Sb45Te36Si19 glass
functional: ML-r2SCAN with HSE06's shift
remark: a learned potential made the glass; this method failed a lab check
predicted band gap energy by the Tauc method: 0.50 eV

CrNiO4 (Cmcm)
functional: ML-r²SCAN
low-frequency dielectric constant: 8.1

amorphous Ag96Cu4 oxide
functional: ML-r2SCAN+rVV10
remark: a learned potential made the glass
material density: 7.74 g/cm^3

ZnCo2PbF8 (P-1), at 300 K
functional: ML-r2SCAN+U
lattice thermal conductivity without isotope scattering: 1.66 W/m·K

interface between HfN and AlGaSb2(110)
functional: ML-r²SCAN
interfacial energy: 1.18 J m⁻²

In0.5625Al0.4375P/AlAs on GaAs(001)
functional: ML-HSE06 + SOC
remark: this method failed a lab check
hole barrier from the first layer into the second layer: -0.15 eV

Si2P2H7(011) slab (P-1)
functional: ML-r²SCAN
surface energy per unit area: 0.04 J m⁻²

Zn4BeO5 (I-4), H on O's site
functional: ML-r2SCAN with HSE06 band edges
remark: further charges may be stable
(0/1+) CTL above the VBM: 3.10 eV

GeO2-SiO2-Sc2O3 glass (molar ratio 52.7:37.4:9.9)
functional: ML-r2SCAN+rVV10
remark: a learned potential made the glass
formation energy E_f: -2.45 eV per atom

Fe6PdS4O12F9 (Fmmm)
functional: ML-r2SCAN+rVV10 and HSE06
electronic contribution to the dielectric constant: 3.04

CuCaV2 (Fm-3m)
functional: ML-r2SCAN, quasi-harmonic to first order
r2SCAN-calculated average linear thermal expansivity at T = 300 K: 15.8 ×10⁻⁶ K⁻¹

PuYLi2S4 (P2/m)
functional: ML-HSE
electronic contribution to the dielectric constant: 5.43